Machine-learning estimates, not calculations

a rhombohedral AlF3 (10-11)/ε-GaSe (0001) junction was studied in estimated r2SCAN+rVV10, where its separation work equals 0.2 J m-2. Within estimated r2SCAN+rVV10, a tetragonal Sr4As2O (001)/scheelite-type HfGeO4 (001) junction is found to have a separation work of 0.89 J m-2. Within estimated r2SCAN+rVV10, the Os (0001)/Mo2N (001) (anti-anatase type) interface (remark: this method has passed no lab check, and failed one on pairs that react) is found to have an ideal work of separation (W_sep) of 4.24 J m-2. a rutile RuO2 (110)/cubic GeTe (110) junction was studied in estimated r2SCAN+rVV10 (remark: this method failed a lab check: work of separation), where its separation work equals 1.16 J m-2.